SrAl4S7 (space group Pmn2_1) by ML-r2SCAN → mean electron mass 0.65 electron masses
α-V3S(110)/tetragonal SnO2(100) interface, fit 4 by ML-r²SCAN+rVV10 (remark: this method failed a lab check) → work of separation 3.16 J/m²
Ni2InAl (space group Fm-3m), neutral Ni vacancy, Ni-rich by ML-r2SCAN → defect formation energy 0.19 eV
Ta9VO25 (space group I-4), v(O)[0] defect, O-rich conditions by ML-r2SCAN → defect formation energy 4.56 eV
W2C (tungsten semicarbide) (space group P-31m), (11-22) facet by an ML model of the study of adsorption in HSE06 (starting from r²SCAN's structures) → adsorption energy of Cl by HSE06 -2.15 eV
Al18Se49S33 glass by ML-r²SCAN+rVV10 (remark: a learned potential made the glass) → formation energy -0.32 eV/atom
junction between MgS0.3125Te0.6875 and In0.8125Ga0.1875P on InP(110) by ML-HSE06 + spin-orbit coupling (remark: this method failed a lab check) → hole barrier from the first layer into the second -0.24 eV
Na2ZrS3 (space group C2/m), pair of Na_Zr and Zr_Na antisite defects, charge: 0 by ML-r2SCAN → energy to exchange two nearby atoms 1.14 eV
69.5In2O3·18.6SiO2·11.9MgO glass by ML-r²SCAN+rVV10 (remark: a learned potential made the glass) → Young's modulus 105 GPa
Ga25Ag8In6Te61 glass by ML-r²SCAN+rVV10 (remark: a learned potential made the glass) → formation energy -0.21 eV/atom
SrPbSeS (space group P4/mmm), (111) surface by ML-r²SCAN+rVV10 → ionization potential 4.32 eV
Sr2NH (strontium nitride hydride) (space group R-3m) by ML-HSE06 → electronic permittivity 4.69
monolayer GaSe/W(100) by ML-r²SCAN+rVV10 with HSE06 band edges (remark: this method failed a lab check) → electron barrier 1.70 eV
Cs2Te3 (space group Cmc21) by ML-r²SCANh → energy of formation -0.93 eV per atom
ordered SrMg0.5Zn1.5Zr3CS7 (space group P-1) by ML-HSE06 → electronic permittivity 7.06
tetragonal CuInSe2(110) covered by vacancy-ordered double perovskite Cs2ZrCl6(111) by ML-r²SCAN+rVV10 with HSE06 band edges → valence offset (film less substrate) -2.84 eV